- Zn0.125Cd0.1875Mg0.6875Te/Zn0.0625Mg0.9375Te on CdTe(001): ML-HSE06 + SOC (remark: this method failed a lab check) electron barrier from the first layer into the second 0.25 eV
- interface of Al0.3125Ga0.6875As with AlAs on AlP(001): ML-HSE06 + SOC (remark: this method failed a lab check) electron barrier from the first layer into the second -0.45 eV
- interface of Al0.5625Ga0.4375As with In0.125Ga0.875As on GaAs(001): ML-HSE06 + SOC (remark: this method failed a lab check) electron barrier from the first layer into the second -0.48 eV
- Zn0.1875Cd0.8125Se/GaSb on Zn0.25Cd0.75Se(001): ML-HSE06 + SOC (remark: this method failed a lab check) electron barrier from the first layer into the second 0.73 eV
- interface of GaAs0.75P0.25 with Si0.15625Ge0.84375 on Si(001): ML-HSE06 + SOC (remark: this method failed a lab check) electron barrier from the first layer into the second -0.11 eV
- interface of Si0.09375Ge0.90625 with Al0.375Ga0.625P0.5Sb0.5 on Si0.75Ge0.25(001): ML-HSE06 + SOC (remark: this method failed a lab check) electron barrier from the first layer into the second -0.06 eV
- In0.0625Al0.125Ga0.8125N/In0.0625Al0.9375N on AlN(10−10): ML-HSE06 + SOC (remark: this method failed a lab check) electron barrier from the first layer into the second 0.94 eV
- interface of In0.375Al0.625P with Si0.28125Ge0.71875 on Si0.75Ge0.25(001): ML-HSE06 + SOC (remark: this method failed a lab check) electron barrier from the first layer into the second 0.10 eV